Values estimated by a neural network.

| Compound | Space group | Method | Bulk modulus [GPa] |
|---|---|---|---|
| orthorhombic Ca2Al4Ge5Te8As8 | No. 33 | ML-r2SCAN+rVV10 | 37.0 |
| monoclinic CdCuScS3 | No. 11 | ML-r2SCAN | 61 |